formula, functional, dipole-induced potential shift at the interface [eV]
AcCl₃(112̄0) (P6₃/m) with a NbO₂(100) (I4₁/a) overlayer, ML-r²SCAN+rVV10, -0.4
Pnma SrSnO3(001) on R-3m RbErS2(10-11), ML-r²SCAN+rVV10, 1.4